These calculated values have been blurred a little, so none is exact.

Modelling Sr on Hf's site next to Ta on Hf's site in HfZrO4 (Pc, an ordered alloy) (remark: the host may rearrange around Sr_Hf–Ta_Hf(+1)) with approximate HSE06 hybrid DFT, one finds that the metastable transition level above valence band (+1/0) is 1.26 eV.
In this work, the metastable transition level above valence band (0/-1) for a zinc vacancy next to a sodium-for-zinc substitution in wurtzite zinc monoxide (P6_3mc) (remark: the host may rearrange around Na_Zn–v_Zn(0)) at the approximate r2SCAN meta-GGA level is 0.10 eV.
The approximate r2SCAN meta-GGA number for the metastable transition level above valence band (0/-1) of Mg on Zr's site next to N on O's site in monoclinic ZrO2 (P21/c) is 1.4 eV.
The short answer is that the approximate HSE06 hybrid DFT metastable transition level above valence band (-4/-5) for a tantalum-for-hafnium substitution next to a carbon-for-oxygen substitution in monoclinic ordered Hf0.5Zr0.5O2 (Pc, ordered alloy) (remark: some electrons of C_O–Ta_Hf(-5) may be the host's own) is 5.4 eV.
For the copper interstitial next to a carbon-for-oxygen substitution in monoclinic hafnium(IV) oxide (P2_1/c) (remark: a level of C_O–Cu_i may be missing), we find the approximate HSE06 hybrid DFT metastable transition level above valence band (+3/+2) to be about 2.26 eV.
Using approximate HSE06 hybrid DFT, we find that the metastable transition level above valence band (+1/0) for a nitrogen-for-oxygen substitution next to a calcium-for-gallium substitution in monoclinic gallium sesquioxide (remark: Ca_Ga–N_O(+1) has rearranged away from the named sites; the host may rearrange around Ca_Ga–N_O(+1)) is about 2.05 eV.
As for a gallium-for-zirconium substitution next to a carbon-for-oxygen substitution in monoclinic zirconium(IV) oxide (P2_1/c), the metastable transition level above valence band (0/-1) with approximate r2SCAN meta-GGA comes out at 2.7 eV.
What does approximate PBE0 give for the metastable transition level above valence band (-4/-5) of an oxygen self-interstitial next to a tantalum-for-hafnium substitution in monoclinic ordered Hf0.5Zr0.5O2 (Pc, ordered alloy) (remark: the host may rearrange around Ta_Hf–O_i(-4); some electrons of Ta_Hf–O_i(-4) may be the host's own)? 6.03 eV.
Result for C on O's site next to La on Al's site in alpha-Al2O3 (R-3c) (remark: C_O–La_Al(+4) may not be converged; the host may rearrange around C_O–La_Al(+4)), approximate HSE06 hybrid DFT level, metastable transition level above valence band (+5/+4): 0.7 eV.
With exchange and correlation described by approximate HSE06 hybrid DFT, the metastable transition level above valence band (+1/0) for a fluorine-for-oxygen substitution next to a carbon-for-oxygen substitution in monoclinic zirconium(IV) oxide (P2_1/c) is 3.22 eV.
If approximate r2SCAN meta-GGA is used for an oxygen self-interstitial next to an arsenic-for-silicon substitution in low quartz (silicon(IV) oxide) (remark: the host may rearrange around As_Si–O_i(-3); As_Si–O_i(-3) may not be converged), the resulting metastable transition level above valence band (-2/-3) is about 5.5 eV.
